Estimated by a model fitted to DFT

Task: estimate the ML-HSE06 result for Si replacing an O atom next to Sr on the Hf site in HfO2 (Pca21).
Answer: association energy for Si_O(+4) + Sr_Hf(-2) → Si_O–Sr_Hf(+2) 2.35 eV

Q: What does ML-predicted HSE06 give for Ga in place of one Si atom paired with interstitial K in 3C-SiC?
A: The stabilization energy of the pair in Ga_Si(-1) + K_i(+1) → Ga_Si–K_i(0) is 0.7 eV.

Q: What does ML-predicted HSE06 give for the first-neighbour pair formed by the Be-on-Al substitution and C occupying one O site in alpha-Al2O3?
A: The pair binding energy at total charge +1 is 2.03 eV.

Q: What does estimated HSE06 give for a zinc vacancy next to an extra, interstitial nitrogen atom in wurtzite ZnO?
A: The neutral complex dissociation energy is 3.81 eV.

Q: What does surrogate HSE06 give for one W atom in place of a host Al atom directly beside Sr at a site normally held by Al in wurtzite AlN?
A: The E_B (neutral) is 3.5 eV.

Q: What does ML-HSE06 give for a complex of substitutional sodium on the silicon sublattice and an extra, interstitial hydrogen atom in hafnon, HfSiO4?
A: The binding energy for all-neutral constituents is 6.3 eV.

Task: estimate the surrogate HSE06 result for La on Ga's site next to interstitial Mn in wurtzite GaN (P63mc).
Answer: binding energy (Fermi level at mid-gap) 0.29 eV

Q: What does estimated HSE06 give for Li substituting for In next to the Ge_Ga substitutional defect in InGaZnO4 (P2/m) (an ordered alloy)?
A: The complex binding energy, Ge_Ga(+1) + Li_In(-2) → Ge_Ga–Li_In(-1) is 0.68 eV.

Task: estimate the ML-estimated HSE06 result for Au at a site normally held by Si immediately neighbouring interstitial Co in silicon.
Answer: neutral complex dissociation energy 1.45 eV